Estimates for ideal, clean interfaces

rhombohedral Al$_{2}$O$_{3}$(01-12)/palmierite-type Ba$_{3}$V$_{2}$O$_{8}$(0001) junction / ML-r2SCAN+rVV10 / W$_{sep}$: 0.8 J/m^2
cubic MgAu(110)/hexagonal Zr(10-10) junction / ML-r2SCAN+rVV10 / W$_{sep}$: 2.6 J/m^2
Pm-3m ScRh3(111) on P-3m1 Ho2O2Se(0001) / ML-r2SCAN+rVV10 (remark: this method failed a lab check: work of separation) / W$_{sep}$: 1.8 J/m^2
tetragonal Nb$_{21}$S$_{8}$(100)/orthorhombic AlInN$_{2}$(010) [wurtzite (10-10)] junction / ML-r2SCAN+rVV10 (remark: this method failed a lab check: work of separation) / W$_{sep}$: 3.1 J/m^2
rhombohedral Ti$_{5}$Al$_{2}$C$_{3}$(0001)/orthorhombic HfTe$_{5}$(010) junction / ML-r2SCAN+rVV10 / W$_{sep}$: 2.3 J/m^2
trigonal Ag$_{2}$F(10-10)/body-centered tetragonal In(110) junction / ML-r2SCAN+rVV10 / W$_{sep}$: 1.5 J/m^2
chalcopyrite ZnSnSb$_{2}$(110)/cubic MgSe$_{2}$(110) junction / ML-r2SCAN+rVV10 / W$_{sep}$: 0.8 J/m^2
Pm-3m NdB6(111) on Imma BaAg2(011) / ML-r2SCAN+rVV10 / W$_{sep}$: 1.1 J/m^2
hexagonal NbB$_{2}$(10-11)/L10 NbIr(100) junction / ML-r2SCAN+rVV10 / W$_{sep}$: 4.1 J/m^2
cubic Si(110)/orthorhombic InGaN$_{2}$(100) [wurtzite (11-20)] junction / ML-r2SCAN+rVV10 / W$_{sep}$: 2.5 J/m^2
P21/m HfSe3(001) on Pnma NaMgF3(010) / ML-r2SCAN+rVV10 / W$_{sep}$: 0.3 J/m^2
fcc Cu(111)/hexagonal TaSi$_{2}$(10-10) junction / ML-r2SCAN+rVV10 / W$_{sep}$: 3 J/m^2
hexagonal AlB$_{2}$(10-12)/tetragonal AuI(001) junction / ML-r2SCAN+rVV10 (remark: this method failed a lab check: work of separation) / W$_{sep}$: 0.4 J/m^2
Fm-3m Au(110) on Fm-3m YN(100) / ML-r2SCAN+rVV10 (remark: this method failed a lab check: work of separation) / W$_{sep}$: 1.4 J/m^2
fluorite-type PrH$_{2}$(111)/rutile RuO$_{2}$(110) junction / ML-r2SCAN+rVV10 / W$_{sep}$: 3.6 J/m^2
Fm-3m LaH2(111) on P4/nmm LaCuOS(001) / ML-r2SCAN+rVV10 (remark: this method failed a lab check: work of separation) / W$_{sep}$: 1.4 J/m^2
Fm-3m Rh(100) on Fm-3m PbSe(100) / ML-r2SCAN+rVV10 (remark: this method failed a lab check: work of separation) / W$_{sep}$: 2.4 J/m^2
rhombohedral InBO$_{3}$(10-14)/tetragonal BaTiO$_{3}$(100) junction / ML-r2SCAN+rVV10 / W$_{sep}$: 1.2 J/m^2
B-terminated aluminium diboride-type MgB$_{2}$(10−14) covered by Ni(111) / ML-r2SCAN+rVV10 (remark: this method has passed no lab check, and failed one on pairs that react) / W$_{sep}$: 3.2 J/m^2
orthorhombic Ir$_{3}$Si$_{4}$(100)/C49 ZrSi$_{2}$(010) junction / ML-r2SCAN+rVV10 / W$_{sep}$: 3.8 J/m^2
Pnma NiGe(001) on Pbcm PbO(100) / ML-r2SCAN+rVV10 (remark: this method failed a lab check: work of separation) / W$_{sep}$: 0.5 J/m^2
cubic NdSe(100)/trigonal BaMg$_{2}$Sb$_{2}$(0001) junction / ML-r2SCAN+rVV10 (remark: this method failed a lab check: work of separation) / W$_{sep}$: 0.8 J/m^2
cubic Li$_{3}$Sb(111)/InSe(0001) [P6$_{3}$/mmc] junction / ML-r2SCAN+rVV10 / W$_{sep}$: 0.4 J/m^2
orthorhombic HfTe$_{5}$(021)/cubic Fe(110) junction / ML-r2SCAN+rVV10 / W$_{sep}$: 1.8 J/m^2
R-3m Pt3Te4(0001) on P42/mnm IrO2(101) / ML-r2SCAN+rVV10 / W$_{sep}$: 0.8 J/m^2
tetragonal Mo$_{3}$B$_{2}$(201)/trigonal Te(10-10) junction / ML-r2SCAN+rVV10 (remark: this method failed a lab check: work of separation) / W$_{sep}$: 2.3 J/m^2
monoclinic CoGe(001)/hexagonal Ti$_{2}$GaC(0001) junction / ML-r2SCAN+rVV10 / W$_{sep}$: 4.3 J/m^2
Fm-3m NaCl(110) on Fm-3m KI(110) / ML-r2SCAN+rVV10 / W$_{sep}$: 0.3 J/m^2
cubic ScPt(110)/cubic TbHg(111) junction / ML-r2SCAN+rVV10 / W$_{sep}$: 2.3 J/m^2
cubic LaH$_{2}$(111)/L12 Ni$_{3}$Si(110) junction / ML-r2SCAN+rVV10 / W$_{sep}$: 3.1 J/m^2
fluorite-type PbF$_{2}$(110) covered by Ga(010) / ML-r2SCAN+rVV10 (remark: this method failed a lab check: a work of adhesion's change between two substrates) / W$_{sep}$: 0.5 J/m^2
tetragonal CoSn$_{2}$(100)/cubic TiIr$_{3}$(110) junction / ML-r2SCAN+rVV10 / W$_{sep}$: 3.3 J/m^2